Estimates, from a fitted model

# ML-estimated ΔH_f [eV atom⁻¹]; ML-estimated volume per atom [Å³/atom]
ThFe is -0.11 21.6
Li₂O₇U₂ is -3.07 12.61
orthorhombic AmSI (space group Pnma) is -1.89 30.2